Estimated by a model fitted to DFT

[surrogate r²SCAN+rVV10] Fd-3m LaPt2(111) on P63/mmc Ti3Al(0001): interfacial work of separation = 3.39 J m-2